Estimates for ideal, clean interfaces

Within estimated r²SCAN+rVV10, tetragonal zirconia-type ZrO2(001) with a Ce(001) overlayer (remark: this method failed a lab check: a work of adhesion's change between two substrates) is found to have a W_sep of 1.89 J m-2.

Within estimated r²SCAN+rVV10, Nb3B4(001) on Nb3S4(10-10) is found to have a W_sep of 2.89 J m-2.

P4/nmm LaOCl(001) on C2/c BiVO4(010) was studied in estimated r²SCAN+rVV10, where its W_sep equals 0.29 J m-2.

Within estimated r²SCAN+rVV10, AlN(11-20) on ZnO(11-20) is found to have a W_sep of 4 J m-2.

Fm-3m Cu(111) on Fm-3m Ag(100) was studied in estimated r²SCAN+rVV10, where its W_sep equals 2.6 J m-2.

CaCd2P2(0001) on PbS(111) was studied in estimated r²SCAN+rVV10, where its W_sep equals 0.63 J m-2.

Cu(111) on Al-ended Ti2AlN(0001) (211 MAX structure) was studied in estimated r²SCAN+rVV10 (remark: this method has passed no lab check, and failed one on pairs that react), where its W_sep equals 3.3 J m-2.

Within estimated r²SCAN+rVV10, ZnTe(100) on ZnAl2Te4(100) is found to have a W_sep of 1.07 J m-2.

Cs(110) on Ag2BaSnS4(010) was studied in estimated r²SCAN+rVV10 (remark: this method failed a lab check: work of separation), where its W_sep equals 0.96 J m-2.

InP(100) on RbI(100) was studied in estimated r²SCAN+rVV10, where its W_sep equals 0.3 J m-2.

Within estimated r²SCAN+rVV10, Pd7Se2(100) on K2Pt(111) (remark: this method failed a lab check: work of separation) is found to have a W_sep of 1.2 J m-2.

Within estimated r²SCAN+rVV10, CuAu3(110) on InGaO3(0001) (remark: this method failed a lab check: work of separation) is found to have a W_sep of 1.42 J m-2.

NdHg(100) on ZrC(100) was studied in estimated r²SCAN+rVV10, where its W_sep equals 2.18 J m-2.

Within estimated r²SCAN+rVV10, brookite-type TiO2(110) with a La(001) overlayer (remark: this method failed a lab check: a work of adhesion's change between two substrates) is found to have a W_sep of 2.22 J m-2.

Within estimated r²SCAN+rVV10, Mg-terminated KMgF3(001) with a Ti(0001) overlayer (remark: this method failed a lab check: a work of adhesion's change between two substrates) is found to have a W_sep of 0.79 J m-2.

HoTl(110) on VTc(110) was studied in estimated r²SCAN+rVV10, where its W_sep equals 3.26 J m-2.

CrO2(110) on HoRh(110) was studied in estimated r²SCAN+rVV10, where its W_sep equals 3.3 J m-2.

WC(10-10) on LiCoO2(0001) was studied in estimated r²SCAN+rVV10 (remark: this method failed a lab check: work of separation), where its W_sep equals 1.05 J m-2.

Within estimated r²SCAN+rVV10, Ni2Ge(001) on TiO2(110) [P42/mnm] (remark: this method failed a lab check: work of separation) is found to have a W_sep of 1.18 J m-2.

Within estimated r²SCAN+rVV10, Ir3Si4(100) on Cr3C2(001) is found to have a W_sep of 4.01 J m-2.

Zr2InN(0001) on AcH2(111) was studied in estimated r²SCAN+rVV10, where its W_sep equals 1.91 J m-2.

Within estimated r²SCAN+rVV10, AlTi4N3(0001) on LiPd(10-10) is found to have a W_sep of 4.07 J m-2.

Within estimated r²SCAN+rVV10, WC(10-10) on WB(001) is found to have a W_sep of 4.58 J m-2.

Mo2B(211) on In(001) was studied in estimated r²SCAN+rVV10, where its W_sep equals 2.48 J m-2.

Within estimated r²SCAN+rVV10, P63/mmc Hf(0001) on R-3m Ba3As2O8(0001) (remark: this method failed a lab check: work of separation) is found to have a W_sep of 0.57 J m-2.

Within estimated r²SCAN+rVV10, Al(001) on YB2(10−11) (aluminium diboride structure) (remark: this method has passed no lab check, and failed one on pairs that react) is found to have a W_sep of 2.6 J m-2.

PrMg(111) on TaRu(110) was studied in estimated r²SCAN+rVV10, where its W_sep equals 2.9 J m-2.

Within estimated r²SCAN+rVV10, Pmn21 WTe2(001) on Fm-3m SrS(100) (remark: this method failed a lab check: work of separation) is found to have a W_sep of 0.37 J m-2.

Within estimated r²SCAN+rVV10, C2/m TaAs2(10-1) on P-3m1 CaMg2N2(10-11) (remark: this method failed a lab check: work of separation) is found to have a W_sep of 0.76 J m-2.

BaMg2As2(10-11) on SrS(100) was studied in estimated r²SCAN+rVV10, where its W_sep equals 0.84 J m-2.

monoclinic MoO2(100) on Pd3Sn(111) was studied in estimated r²SCAN+rVV10, where its W_sep equals 1.4 J m-2.

Im-3m V(100) on Pm-3n W(111) was studied in estimated r²SCAN+rVV10, where its W_sep equals 5.74 J m-2.